Q: What does ML-r2SCAN with HSE06's shift give for La0.53Si0.33Ca0.14O1.16N0.29 glass (remark: a learned potential made the glass; this method failed a lab check)?
A: The predicted Tauc gap is 4.1 eV.

Task: estimate the ML-r²SCAN result for the yttrium chromium sulfide Y2CrS3 (#6).
Answer: ħω_p 1.5 eV